Machine-learning estimates, not calculations

| Compound | Case | Functional | Remark | Result |
|---|---|---|---|---|
| monoclinic ZrO2 | complex of tungsten replacing a zirconium atom and a fluorine interstitial | ML-estimated HSE06 | shallow levels aren't counted | charge transition level (0/-1) below the conduction band minimum 1.4 eV |
| bixbyite Y2O3 | silicon in place of one yttrium atom beside silver substituting for yttrium | ML-predicted HSE06 | shallow levels aren't counted | transition level below conduction band (-1/-3) 0.58 eV |